Typical ML-estimated mean atomic volume of Sr₇In₂Se₆F₈: 20.8 Å³
The room-temperature ML-estimated mean atomic volume for Na₂Co₃H₁₀Cl₃Br₁₈ is approximately 22.3 Å³ per atom.
So the ML-estimated mean atomic volume of Rb₂SrTa₂O₇ is 15.14 Å³.
Na15Sb4 is characterized by an ML-estimated volume per atom of 28.4 Å³.
For DyCaPb: ML-estimated volume per atom ≈ 30.2 Å³/atom
As for RbTa₂.₂V₀.₈Se₂O₁₂, its ML-estimated average atomic volume is 15.45 Å³/atom.
In contrast, neodymium dioxymonocyanamide has an ML-estimated volume per atom of 15.49 Å³.